Crystal	Space group	Case	Theory	Remark	Result
Pm-3m RbHgF3(110) on Fd-3m C(110)	-	-	ML-r2SCAN+rVV10	this method failed a lab check	work per unit area to separate the interface into two free surfaces 1.63 J/m²
Fe₃La₇	P6₃mc, no. 186	-	ML-r2SCAN	-	compression modulus 31.1 GPa
non-crystalline NiCaB (atomic ratio Ni:Ca:B = 41:13:46)	-	-	ML-r2SCAN	a learned potential made the glass; the modulus is about 15% above a fully relaxed glass's	Young modulus 133 GPa
TbSBr	Pmmn, no. 59	-	ML-r2SCAN	-	electronic part of the relative permittivity at the r²SCAN level 4.33
K(OH)Cl·2H₂O	P4/nmm, no. 129	-	ML-r2SCAN+rVV10	-	CBM effective mass 0.51 m₀
film of AgMg(110) on B-terminated TiB₂(0001)	-	-	ML-r2SCAN+rVV10	this method failed a lab check	reversible work per unit area to separate the interface into two free surfaces 3.26 J/m²
Zr₂HfScP₄	P2/m, no. 10	-	ML-r2SCAN	-	estimated VBM–CBM gap 0.00 eV
La8Nb7VO32	P2	(11-1) surface	ML-r2SCAN	-	VBM depth below vacuum 6.66 eV
Hf2P2Pd4Pt9Rh4	P-3m1	-	ML-r2SCAN	-	intrinsic resistivity at 300 K 29.4 μΩ·cm
Ti₃HfN₂	Amm2, no. 38	-	ML-r2SCAN	-	intrinsic resistivity at 300 K 26.7 μΩ·cm
RhWDy	Cmcm, no. 63	(170) face	ML-r2SCAN	-	γ_surf 1.97 J/m²
Ti₆Cs₂O₁₃	C2/m, no. 12	(201̄) face	ML-r2SCAN	-	γ_surf 0.57 J/m²
Pnma NiGe(001) on Pnna GeAsSe(001)	-	-	ML-r2SCAN+rVV10 with HSE06 band edges	this method failed a lab check	n-type Schottky barrier height 0.77 eV
NbAs2	Fm-3m	-	ML-r2SCAN	without LO-TO splitting	highest phonon wavenumber at q = 0 (without LO–TO splitting) 226 cm^-1
HfY₃Na₃S₈	R3̄m, no. 166	sodium-site ytterbium	ML-r2SCAN+rVV10 with HSE06 band edges	further charges may be stable	acceptor ionization energy (−1/0) 3.10 eV
CaSi(BO3)2	R-3	interstitial O	ML-HSE06	further charges may be stable	acceptor ionization energy (−1/0) 3.48 eV
Ag₄Li₂Te₃	P2₁/c, no. 14	-	ML-r2SCAN	-	electronic part of the relative permittivity at the r²SCAN level 10.4
amorphous SiO2/HfO2 with an oxide layer of 50% Nd and 50% Yb, at 10.9×10¹⁴ cations/cm²	-	-	ML-r2SCAN	a learned potential made the glass; this method failed a lab check; the HfO2 is largely crystalline	threshold voltage shift -0.430 V
Ru₄CaSrO₁₂	P6₃/mcm, no. 193	-	ML-HSE06	-	E_f -1.45 eV/atom
junction between β-(Al₀.₃₇₅Ga₀.₆₂₅)₂O₃ and β-Al₁.₂₅In₀.₂₅Ga₀.₅O₃ grown on β-Al₁.₅Ga₀.₅O₃(010)	-	-	an ML model of a dielectric-dependent hybrid + spin-orbit coupling	this method failed a lab check	ΔEv (β-Al₀.₇₅Ga₁.₂₅O₃ relative to β-Al₁.₂₅In₀.₂₅Ga₀.₅O₃) 0.15 eV
Al₆O₃N₄	P6₃/mmc, no. 194	(101̄2) face, from the bulk band edges	ML-r2SCAN+U	-	VBM depth below vacuum 5.64 eV
AlRhNiAg	F4̄3m, no. 216	-	ML-r2SCAN	-	estimated VBM–CBM gap 0.00 eV
amorphous Al₀.₆Nd₀.₄O₁.₅/GaN heterojunction	-	-	ML-r2SCAN with hybrid band edges	a learned potential made the glass; this method failed a lab check; 4f levels left out	ΔEc (Al₀.₆Nd₀.₄O₁.₅ relative to GaN) 2.05 eV
non-crystalline SbTeSe (atomic ratio Sb:Te:Se = 15:65:20)	-	-	ML-r2SCAN+rVV10	a learned potential made the glass	Young modulus 19.5 GPa